Surrogate-model predictions for real and hypothetical materials (not first-principles results).

cubic PuIr₂ (Fd3̄m, cubic), Ir_Pu + Pu_Ir antisite pair, charge: 0
functional: ML-r2SCAN
formation energy of a close antisite pair: 3.5 eV

trigonal Ag₂In₃ (P3̄m1, trigonal), Ag_In + In_Ag antisite pair, charge: 0
functional: ML-r2SCAN
formation energy of a close antisite pair: 0.4 eV

rhombohedral Mg₂RaB₆O₁₂ (R3̄, rhombohedral), Mg_Ra + Ra_Mg antisite pair, charge: 0
functional: ML-r2SCAN
formation energy of a close antisite pair: 3.3 eV

La8PbGe5 (I-4), Pb and Ge on each other's sites, charge: 0
functional: ML-r2SCAN
formation energy of a close antisite pair: 0.2 eV

Gd2NiO6 (Cmc21), Gd and Ni on each other's sites, charge: 0
functional: ML-r2SCAN
formation energy of a close antisite pair: 3.3 eV

cubic MgFe₄Cu (F4̄3m, cubic), Cu_Mg + Mg_Cu antisite pair, charge: 0
functional: ML-r2SCAN
formation energy of a close antisite pair: 0.1 eV

cubic CrAu₃ (Pm3̄m, cubic), Cr_Au + Au_Cr antisite pair, charge: 0
functional: ML-r2SCAN
formation energy of a close antisite pair: 0.8 eV

hexagonal ZrZn₃ (P6₃/mmc, hexagonal), Zn_Zr + Zr_Zn antisite pair, charge: 0
functional: ML-r2SCAN
formation energy of a close antisite pair: 1.7 eV